crystal; space group; method; n(589 nm)
tetragonal Tl₂SrIBrCl₂; I4mm, No. 107; ML-r2SCAN+rVV10 shifted to the HSE06 gap; 2.0
triclinic FrCsK₈I₅Br₅; P1̄, No. 2; ML-r2SCAN+rVV10 shifted to the HSE06 gap; 1.7
Al8AsPS4Br10; Cmc21; ML-r2SCAN+rVV10 shifted to the HSE06 gap; 2.0
BeHf(BO3)2; P-1; ML-r2SCAN+U shifted to the HSE06 gap; 1.8
ScFe3(BO3)4; R32; ML-r2SCAN+U shifted to the HSE06 gap; 2.0
orthorhombic BaLa₂NiO₅; Immm, No. 71; ML-r2SCAN+U shifted to the HSE06 gap; 2.1
C18H12CuN6S4; P-1; ML-r2SCAN+rVV10 shifted to the HSE06 gap; 2.1
Na4Pu3BSe8; P1; ML-r2SCAN shifted to the HSE06 gap; 2.6
orthorhombic Zn₂GaAsN₄; Pmn2₁, No. 31; ML-r2SCAN shifted to the HSE06 gap; 2.3
C4H5AgN2; P21/c; ML-r2SCAN shifted to the HSE06 gap; 1.8
Pb(HF2)2; Fddd; ML-r2SCAN shifted to the HSE06 gap; 1.6
orthorhombic C₂H₆GaO₆; Pbca, No. 61; ML-r2SCAN+rVV10 shifted to the HSE06 gap; 1.6
tetragonal CuCoSe₂; P4̄m2, No. 115; ML-r2SCAN+rVV10 shifted to the HSE06 gap; 4.2
monoclinic C₂₃H₁₃NO₂; P2₁/m, No. 11; ML-r2SCAN+rVV10 shifted to the HSE06 gap; 2.3
triclinic C₂₄H₂₈Ni₂; P1̄, No. 2; ML-r2SCAN+rVV10 shifted to the HSE06 gap; 2.0
monoclinic Rb₃TlAc₂S₆; C2/m, No. 12; ML-r2SCAN+rVV10 shifted to the HSE06 gap; 2.4
cubic Sn₂ClF₃; P2₁3, No. 198; ML-r2SCAN shifted to the HSE06 gap; 2.0
tetragonal Nb₂Ru₂SnBi; I4̄2d, No. 122; ML-r2SCAN shifted to the HSE06 gap; 6.2
triclinic Ba₃SrNp₄Fe₄O₂₀; P1̄, No. 2; ML-r2SCAN+U shifted to the HSE06 gap; 2.3
rhombohedral KLa₁₂Sn₂MoO₂₄; R3̄, No. 148; ML-r2SCAN shifted to the HSE06 gap; 2.1
Ba10InBi6F5; C2/m; ML-r2SCAN shifted to the HSE06 gap with spin–orbit coupling; 3.1
tetragonal Co₂Te₃RuBr₂Cl; I4̄2d, No. 122; ML-r2SCAN+rVV10 shifted to the HSE06 gap; 3.8
monoclinic SrPaAs₄NO₁₂; P2/c, No. 13; ML-r2SCAN shifted to the HSE06 gap; 1.8
orthorhombic NaTl₂F₇; Cmmm, No. 65; ML-r2SCAN shifted to the HSE06 gap; 1.6
monoclinic Ba₂ZrF₈; C2/m, No. 12; ML-r2SCAN shifted to the HSE06 gap; 1.5
trigonal Ba₃Ca₈GeSe₁₂; P3̄m1, No. 164; ML-r2SCAN+rVV10 shifted to the HSE06 gap; 2.5
rhombohedral Cs₄Mn₄TlIn₃Cl₁₆; R3̄, No. 148; ML-r2SCAN+U+rVV10 shifted to the HSE06 gap; 1.9
tetragonal HgSb₂; P4₃2₁2, No. 96; ML-r2SCAN+rVV10 shifted to the HSE06 gap; 5.1
orthorhombic HfSnGeS₄; Pnma, No. 62; ML-r2SCAN+rVV10 shifted to the HSE06 gap; 3.6
rhombohedral Na₆MgCl₈; R3̄, No. 148; ML-r2SCAN+rVV10 shifted to the HSE06 gap; 1.6
hexagonal Al₄Bi₃PO₁₂; P6̄, No. 174; ML-r2SCAN shifted to the HSE06 gap; 2.1
trigonal Mg₂In₂S₅; P3m1, No. 156; ML-r2SCAN+rVV10 shifted to the HSE06 gap; 2.5